Formula	Space group	Method	Remark	Highest phonon wavenumber at q = 0 (without LO–TO splitting) [cm-1]
BaIn₂O₄	No. 62	ML-DFT-r2SCAN	without LO-TO splitting	576
GdMo₃C	No. 221	ML-DFT-r2SCAN	without LO-TO splitting	522
CrF3	C2/c	ML-r²SCAN+U	without LO-TO splitting	648
Yb2AlS6	P-4m2	ML-r²SCAN+rVV10	without LO-TO splitting	491
CaGeN₂	No. 14	ML-DFT-r2SCAN	without LO-TO splitting	829
CaRuF₆	No. 148	ML-DFT-r2SCAN	without LO-TO splitting	628
AgCu₂PS₄	No. 121	ML-r²SCAN+rVV10	without LO-TO splitting	491
HgCd₂S₃	No. 36	ML-r²SCAN+rVV10	without LO-TO splitting	299
Ca₂Cd₂CuP₃	No. 194	ML-DFT-r2SCAN	without LO-TO splitting	304
Sc2Al3FeF18	R-3	ML-r²SCAN+U	without LO-TO splitting	712
Tl₂CoF₄	No. 139	ML-DFT-r2SCAN	without LO-TO splitting	387
In₆H₁₂TaN₈O₈	No. 2	ML-r²SCAN+rVV10	without LO-TO splitting	3441